Surrogate-model predictions

estimated r²SCAN+rVV10 run on I4/m Nb5Se4(110) on Cmcm InPO4(010) (remark: this method failed a lab check: work of separation) finished: work of separation (WoS) = 1.2 J/m²
estimated r²SCAN+rVV10 run on orthorhombic Cr3C2 (001) on top of TiSi2 (010) [Cmcm] finished: work of separation (WoS) = 4.5 J/m²
estimated r²SCAN+rVV10 run on tetragonal ZrH2 (101) on top of H-phase Ti2AlN (0001) finished: work of separation (WoS) = 3.3 J/m²
estimated r²SCAN+rVV10 run on monoclinic TiS3 (101) on top of monoclinic HfS3 (001) finished: work of separation (WoS) = 0.3 J/m²
estimated r²SCAN+rVV10 run on I41/amd WB(112) on Pnma ThS2(100) (remark: this method failed a lab check: work of separation) finished: work of separation (WoS) = 1.6 J/m²
estimated r²SCAN+rVV10 run on tetragonal TiAlN2 (001) [rock salt (100)] on top of orthorhombic BaZnOS (010) (remark: this method failed a lab check: work of separation) finished: work of separation (WoS) = 0.9 J/m²
estimated r²SCAN+rVV10 run on rhombohedral CaGa2As2 (10-14) on top of rhombohedral RbTmO2 (10-14) finished: work of separation (WoS) = 0.9 J/m²
estimated r²SCAN+rVV10 run on Fd-3m Fe3O4(100) on Pnma ThS2(100) (remark: this method failed a lab check: work of separation) finished: work of separation (WoS) = 1.1 J/m²